These calculated values have been blurred a little, so none is exact

1. alpha-Al2O3 (R-3c), vacant Al site adjacent to the Cl_O substitutional defect: approximate HSE06 (remark: Cl_O–v_Al can rearrange into a lower defect) +1/0 ionization level above the VBM 1.31 eV
2. monoclinic HfO2 (P21/c), complex of substitutional Zr on the Hf sublattice and interstitial Cu: approximate HSE06 binding energy of the complex formed via Zr_Hf(0) + Cu_i(-1) → Zr_Hf–Cu_i(-1) 0.5 eV
3. beta-SiC, C_Si-V_Si complex: approximate HSE06 (remark: C_Si–v_Si(+1) can rearrange into a lower defect; C_Si–v_Si can rearrange into a lower defect) +1/0 thermodynamic level (from VBM) 0.86 eV
4. wurtzite AlN, nearest-neighbour pair of the Li_Al substitutional defect and substitutional S on the N site: approximate HSE06 complex binding energy for total charge -1 1.48 eV
5. wurtzite GaN, Cd-on-Ga substitution and the Ge-on-Ga substitution on neighbouring sites: approximate HSE06 complex binding energy with E_F at the conduction band's bottom 0.21 eV
6. alpha-quartz SiO2 (P3221), C at a Si site next to a Cu_i interstitial: approximate HSE06 (remark: C_Si–Cu_i can rearrange into a lower defect) energy lowering upon pairing, C_Si(0) + Cu_i(0) → C_Si–Cu_i(0) 1.61 eV
7. HfZrO4, P interstitial carrying total charge -1, ordered ferroelectric: approximate r2SCAN hopping barrier for long-range diffusion (along [0 0 1]) 0.67 eV